* Pnma ThSe2(001) on P6322 SrTa4O11(11-22): ML-r2SCAN+rVV10 (remark: this method failed a lab check) ideal work of separation 1.25 J/m^2
* K₂LiTa₃O₉ (space group I4mm, tetragonal): ML-r2SCAN and PBEsol+U electronic part of the relative permittivity (ε_el) 4.79
* C₁₀H₁₀N₆O (space group C2/c, monoclinic), at 300 K: ML-r²SCAN κ_lat without phonon-isotope scattering 1.69 W/(m K)
* ruthenium(III) oxide (space group P2₁/c, monoclinic): ML-r2SCAN+rVV10 average lattice thermal conductivity κ_L at room temperature without isotope scattering (Boltzmann transport equation, r2SCAN) 29.5 W/(m K)
* GaAsSb (18.75% Sb)/InAlAs (50% In) heterostructure (substrate: GaAs₀.₈₁₂₅Sb₀.₁₈₇₅(001)): ML-HSE06 with spin–orbit coupling (remark: this method failed a lab check) band offset VBM(GaAs₀.₈₁₂₅Sb₀.₁₈₇₅) − VBM(In₀.₅Al₀.₅As) 0.40 eV
* melt-quenched amorphous Ge₁₀Te₉₀: an ML model of a learned potential density 5.63 g/cm³
* Mg₇Ru₂O₉ (space group P3̄1m, trigonal): ML-r2SCANh low-frequency dielectric constant 11.0
* melt-quenched amorphous SiO₂-Sc₂O₃ (molar ratio 78:22): ML-r²SCAN (remark: a learned potential made the glass) predicted gap with tail states 4.31 eV
* NaAg₃HfTe₄ (space group P4̄3m, cubic), Hᵢ: an ML model of the study of a defect (r2SCAN, against HSE06's band edges) (remark: further charges may be stable) defect formation energy E_f (E_F at midgap, most favorable chemical potentials) 1.73 eV
* Ba2OsO6 (space group Fm-3m): ML-r²SCAN average electron effective mass 1.10 mₑ
* monolayer MoSi2N4 on PdBi2: ML-r2SCAN+rVV10 unrelaxed work of separation W_sep 0.31 J/m^2
* CaGeN₂ (001) (I4̄2d)/Sr₄As₂O (001) (I4/mmm) heterojunction: ML-r2SCAN+rVV10 with HSE06 band edges band offset VBM(CaGeN₂) − VBM(Sr₄As₂O) -1.11 eV
* GaAsP (81.25% P)/AlP heterostructure (substrate: InP(110)): ML-HSE06 with spin–orbit coupling (remark: this method failed a lab check) band offset VBM(GaAs₀.₁₈₇₅P₀.₈₁₂₅) − VBM(AlP) 0.61 eV
* a-Zr₆₅Co₁₂La₁₂Al₁₁: ML-r²SCAN (remark: a learned potential made the glass; the modulus is about 15% above a fully relaxed glass's) Young's modulus 63 GPa
* β-Al1.5Ga0.5O3/β-Al0.75Ga1.25O3 on β-Al0.25In0.25Ga1.5O3(010): an ML model of a dielectric-dependent hybrid with spin–orbit coupling (remark: this method failed a lab check) band offset VBM(β-Al₁.₅Ga₀.₅O₃) − VBM(β-Al₀.₇₅Ga₁.₂₅O₃) -0.16 eV
* V₈Cu₃Ge₆P₁₅(101) surface (space group Pnma, orthorhombic): ML-r²SCAN workfunction 4.81 eV